Surrogate-model predictions

Im-3m Nb(110)/I-42d CuInS2(101) junction
functional: ML-predicted r²SCAN+rVV10
remark: this method failed a lab check: work of separation
work of separation: 2.86 J/m2

P42/mnm RuO2(100)/R-3m La2GeI2(0001) junction
functional: ML-predicted r²SCAN+rVV10
remark: this method failed a lab check: work of separation
work of separation: 0.28 J/m2

Fm-3m Co(100) on R-3m SnSb2Te4(0001)
functional: ML-predicted r²SCAN+rVV10
remark: this method failed a lab check: work of separation
work of separation: 1.91 J/m2

P-4m2 HgCdTe2(001) [zincblende (100)]/Pm-3m Ca3SnO(110) junction
functional: ML-predicted r²SCAN+rVV10
work of separation: 1.19 J/m2

P63/mcm Nb5N6(10-10)/Fm-3m LiBr(100) junction
functional: ML-predicted r²SCAN+rVV10
remark: this method failed a lab check: work of separation
work of separation: 0.97 J/m2

Fm-3m HfN(100) on P21/m MoTe2(001)
functional: ML-predicted r²SCAN+rVV10
work of separation: 1.44 J/m2

Ta(110) on Mo5Si3(101) (W5Si3 structure)
functional: ML-predicted r²SCAN+rVV10
remark: this method has passed no lab check, and failed one on pairs that react
work of separation: 4.76 J/m2

P42/nmc ZrO2(100) on Pnma Sr3SiO(100)
functional: ML-predicted r²SCAN+rVV10
work of separation: 1.07 J/m2

P63/mmc BN(0001)/R-3m KHoS2(0001) junction
functional: ML-predicted r²SCAN+rVV10
work of separation: 0.2 J/m2

Im-3m Ir3Ge7(110)/P63mc CdSe(11-20) junction
functional: ML-predicted r²SCAN+rVV10
remark: this method failed a lab check: work of separation
work of separation: 0.94 J/m2

I-42d ZnSnAs2(110) on Ibam SiSe2(010)
functional: ML-predicted r²SCAN+rVV10
work of separation: 0.18 J/m2

Pm-3m LuPd(111)/P21 Te2O5(001) junction
functional: ML-predicted r²SCAN+rVV10
remark: this method failed a lab check: work of separation
work of separation: 3.22 J/m2

Au(001) on Hf-ended SrHfO3(010) (orthorhombic perovskite structure)
functional: ML-predicted r²SCAN+rVV10
remark: this method failed a lab check: a work of adhesion's change between two substrates
work of separation: 1.06 J/m2

R-3m Sb2Te3(0001)/Fm-3m Ar(111) junction
functional: ML-predicted r²SCAN+rVV10
work of separation: 0.14 J/m2

Pnma NiSi(001)/P63/mmc TiSe(10-10) junction
functional: ML-predicted r²SCAN+rVV10
work of separation: 1.47 J/m2

Pmmn RuB2(001)/Fm-3m CaS(100) junction
functional: ML-predicted r²SCAN+rVV10
remark: this method failed a lab check: work of separation
work of separation: 1.25 J/m2